Predictions of a model fitted to DFT for known or invented materials (not first-principles results)

At the ML-r²SCAN with HSE06 band edges level, BeTe(110) contacted by Zr₂Ni (remark: this method failed a lab check) shows a Schottky barrier Φn of 1.38 eV. At the ML-r²SCAN with HSE06 band edges level, Si(001) contacted by PtSn₄, with interfacial Ge (remark: this method failed a lab check) shows a Schottky barrier Φn of 0.59 eV. At the ML-r²SCAN with HSE06 band edges level, GaAs(110) contacted by ZrPd₃ (remark: this method failed a lab check) shows a Schottky barrier Φn of 0.60 eV. At the ML-r²SCAN with HSE06 band edges level, MgB2 on Si(110) (remark: this method failed a lab check) shows a Schottky barrier Φn of 0.55 eV. According to ML-r²SCAN with HSE06 band edges, β-Ga₂O₃(100) contacted by CoAl (remark: this method failed a lab check) has a Schottky barrier Φn of 0.02 eV. According to ML-r²SCAN with HSE06 band edges, diamond(001) contacted by TiAl₂ (remark: this method failed a lab check) has a Schottky barrier Φn of 3.82 eV. According to ML-r²SCAN with HSE06 band edges, Si(110) contacted by Y₂C (remark: this method failed a lab check) has a Schottky barrier Φn of 0.40 eV. According to ML-r²SCAN with HSE06 band edges, Ge(111) contacted by NiBi₂ (remark: this method failed a lab check) has a Schottky barrier Φn of 0.64 eV. According to ML-r²SCAN with HSE06 band edges, La5Si3 on H-terminated diamond(110) (remark: this method failed a lab check) has a Schottky barrier Φn of 3.93 eV. According to ML-r²SCAN with HSE06 band edges, N-terminated diamond(110) contacted by ZrNi₂Ga (remark: this method failed a lab check) has a Schottky barrier Φn of 2.50 eV. According to ML-r²SCAN with HSE06 band edges, Ge(001) contacted by YZn (remark: this method failed a lab check) has a Schottky barrier Φn of 0.27 eV. At the ML-r²SCAN with HSE06 band edges level, AlGaN₂(0001) contacted by Ca₂In (remark: this method failed a lab check) shows a Schottky barrier Φn of 1.46 eV. At the ML-r²SCAN with HSE06 band edges level, Cd₂SeTe(001) contacted by Mg₂La (remark: this method failed a lab check) shows a Schottky barrier Φn of -0.35 eV. According to ML-r²SCAN with HSE06 band edges, AlGaN₂(0001̄) contacted by Ni₄B₃ (remark: this method failed a lab check) has a Schottky barrier Φn of 1.45 eV. At the ML-r²SCAN with HSE06 band edges level, NbPd3 on 3C-SiC(110) (remark: this method failed a lab check) shows a Schottky barrier Φn of 0.65 eV. At the ML-r²SCAN with HSE06 band edges level, HfIr3 on Si(110) (remark: this method failed a lab check) shows a Schottky barrier Φn of 0.55 eV. At the ML-r²SCAN with HSE06 band edges level, AlAs(001) contacted by CuSe₂ (remark: this method failed a lab check) shows a Schottky barrier Φn of 1.04 eV. At the ML-r²SCAN with HSE06 band edges level, AlGaAs₂(110) contacted by PtTe (remark: this method failed a lab check) shows a Schottky barrier Φn of 1.11 eV. According to ML-r²SCAN with HSE06 band edges, c-BN(001) contacted by Sc₅Si₃ (remark: this method failed a lab check) has a Schottky barrier Φn of 3.20 eV. According to ML-r²SCAN with HSE06 band edges, GaN(101̄0) contacted by Pd₂Ga (remark: this method failed a lab check) has a Schottky barrier Φn of 1.38 eV. At the ML-r²SCAN with HSE06 band edges level, AlN(0001̄) contacted by NbIr (remark: this method failed a lab check) shows a Schottky barrier Φn of 2.22 eV. According to ML-r²SCAN with HSE06 band edges, CdS(0001) contacted by TaRu (remark: this method failed a lab check) has a Schottky barrier Φn of -0.10 eV. At the ML-r²SCAN with HSE06 band edges level, 3C-SiC(001) contacted by MnNi₃ (remark: this method failed a lab check) shows a Schottky barrier Φn of 0.58 eV. At the ML-r²SCAN with HSE06 band edges level, Ge(111) contacted by TiAl₃ (remark: this method failed a lab check) shows a Schottky barrier Φn of 0.53 eV. At the ML-r²SCAN with HSE06 band edges level, Ge(111) contacted by LaGe (remark: this method failed a lab check) shows a Schottky barrier Φn of 0.50 eV. According to ML-r²SCAN with HSE06 band edges, Si(001) contacted by HfW₂, with interfacial Ba (remark: this method failed a lab check) has a Schottky barrier Φn of 0.23 eV. According to ML-r²SCAN with HSE06 band edges, α-Ga₂O₃(112̄0) contacted by ZrB₁₂ (remark: this method failed a lab check) has a Schottky barrier Φn of 0.15 eV. According to ML-r²SCAN with HSE06 band edges, 6H-SiC(0001) contacted by YZn₁₂ (remark: this method failed a lab check) has a Schottky barrier Φn of 1.18 eV. At the ML-r²SCAN with HSE06 band edges level, AuSn on Si(001), with segregated Te (remark: this method failed a lab check) shows a Schottky barrier Φn of 0.48 eV. At the ML-r²SCAN with HSE06 band edges level, Ni3Ge on β-Ga2O3(010) (remark: this method failed a lab check) shows a Schottky barrier Φn of 0.92 eV. At the ML-r²SCAN with HSE06 band edges level, ScPt3 on BeTe(001) (remark: this method failed a lab check) shows a Schottky barrier Φn of 1.90 eV. At the ML-r²SCAN with HSE06 band edges level, AlN(0001̄) contacted by MgAu (remark: this method failed a lab check) shows a Schottky barrier Φn of 2.46 eV.